Estimated by a model fitted to DFT

Crystal, Method, Work of separation [J/m²]
cubic ScSb(100) on an orthorhombic PtGe2(110) substrate, ML-estimated r2SCAN+rVV10, 1
cubic HfN(100) on a tetragonal NbAs(001) substrate, ML-estimated r2SCAN+rVV10, 2.9
tetragonal MoO2(001) on a cubic FeNi3(100) substrate, ML-estimated r2SCAN+rVV10, 3.1